Q: What does ML-r²SCAN give for TaV₃Te₆RuS₂ (space group P6₃/mmc, no. 194)?
A: The vibrational free energy (50 K) is 32 meV/atom.

Q: What does ML-r²SCAN give for Ra₃Y(BO₃)₃ (space group R-3, no. 148)?
A: The vibrational free energy (50 K) is 82 meV/atom.

Task: estimate the ML-r²SCAN result for Li₂AgNbS₄ (space group Pmn2₁, no. 31).
Answer: vibrational free energy (50 K) 41 meV/atom

Q: What does ML-r²SCAN+rVV10 give for KMgBr₃ (space group P6₃/mmc, no. 194)?
A: The vibrational free energy (50 K) is 20 meV/atom.

Task: estimate the ML-r²SCAN result for C12H20N6O2 (space group P-1).
Answer: vibrational free energy (50 K) 208 meV/atom

Task: estimate the ML-r²SCAN result for TbBi₃Se₃SO₂ (space group Cmc2₁, no. 36).
Answer: vibrational free energy (50 K) 29 meV/atom

Q: What does ML-r²SCAN give for ordered Er₂Br₀.₇₅Cl₂.₂₅N (space group P1, no. 1)?
A: The vibrational free energy (50 K) is 38 meV/atom.

Q: What does ML-r²SCAN give for SrMg₂Ni₉ (space group R-3m, no. 166)?
A: The vibrational free energy (50 K) is 35 meV/atom.

Q: What does ML-r²SCAN+rVV10 give for gallium(II) sulfide (space group R-3m, no. 166)?
A: The vibrational free energy (50 K) is 40 meV/atom.

Task: estimate the ML-r²SCAN+U result for CsBa₂PuO₅ (space group Immm, no. 71).
Answer: vibrational free energy (50 K) 41 meV/atom

Task: estimate the ML-r²SCAN+rVV10 result for RbBa₄Bi₃O (space group I4/mcm, no. 140).
Answer: vibrational free energy (50 K) 16 meV/atom

Task: estimate the ML-r²SCAN result for LaScF₆ (space group Pmm2, no. 25).
Answer: vibrational free energy (50 K) 48 meV/atom

Q: What does ML-r²SCAN+U give for Sb₂ZnFeO₆ (space group R3, no. 146)?
A: The vibrational free energy (50 K) is 58 meV/atom.

Q: What does ML-r²SCAN give for Cd2AgSbS2O2 (space group P1)?
A: The vibrational free energy (50 K) is 36 meV/atom.

Task: estimate the ML-r²SCAN+rVV10 result for Cs2PdCl4 (space group P4/mmm).
Answer: vibrational free energy (50 K) 23 meV/atom

Task: estimate the ML-r²SCAN result for Ce2Pr2O7 (space group Fd-3m).
Answer: vibrational free energy (50 K) 52 meV/atom

Q: What does ML-r²SCAN give for GeSr(SeO3)2 (space group C2/m)?
A: The vibrational free energy (50 K) is 65 meV/atom.

Task: estimate the ML-r²SCAN result for BaSiSeS₂ (space group Pnma, no. 62).
Answer: vibrational free energy (50 K) 38 meV/atom

Task: estimate the ML-r²SCAN result for Cs₂InCuC₂SO₃ (space group Pmn2₁, no. 31).
Answer: vibrational free energy (50 K) 64 meV/atom

Q: What does ML-r²SCAN give for BiAlS2 (space group R-3m)?
A: The vibrational free energy (50 K) is 39 meV/atom.

Q: What does ML-r²SCAN give for Sc₅Nb₂C₅ (space group C2/m, no. 12)?
A: The vibrational free energy (50 K) is 65 meV/atom.

Task: estimate the ML-r²SCAN+rVV10 result for ordered Sn₀.₅Ge₀.₅S (space group Pmc2₁, no. 26).
Answer: vibrational free energy (50 K) 29 meV/atom

Q: What does ML-r²SCAN give for GePtW₂N₄ (space group P6₃/mmc, no. 194)?
A: The vibrational free energy (50 K) is 70 meV/atom.

Task: estimate the ML-r²SCAN result for CsSrAsO₃ (space group P2₁3, no. 198).
Answer: vibrational free energy (50 K) 47 meV/atom

Q: What does ML-r²SCAN+rVV10 give for Ag₂ZrS₃ (space group C2/m, no. 12)?
A: The vibrational free energy (50 K) is 30 meV/atom.

Task: estimate the ML-r²SCAN+rVV10 result for CdCS2 (space group Pmc21).
Answer: vibrational free energy (50 K) 58 meV/atom

Task: estimate the ML-r²SCAN result for ordered Ba₀.₇₅Sr₀.₂₅La₃SbSe₄ (space group P-1, no. 2).
Answer: vibrational free energy (50 K) 19 meV/atom

Task: estimate the ML-r²SCAN result for LiCu₃S₂ (space group Ibam, no. 72).
Answer: vibrational free energy (50 K) 36 meV/atom

Q: What does ML-r²SCAN give for Y4InAlO (space group Cmcm)?
A: The vibrational free energy (50 K) is 30 meV/atom.

Task: estimate the ML-r²SCAN result for Cu₂SiO₄ (space group I4₁/amd, no. 141).
Answer: vibrational free energy (50 K) 80 meV/atom

Task: estimate the ML-r²SCAN+U result for MnFe2F6 (space group Pm).
Answer: vibrational free energy (50 K) 46 meV/atom

Q: What does ML-r²SCAN+rVV10 give for MgAl₅Se₇ (space group R3m, no. 160)?
A: The vibrational free energy (50 K) is 36 meV/atom.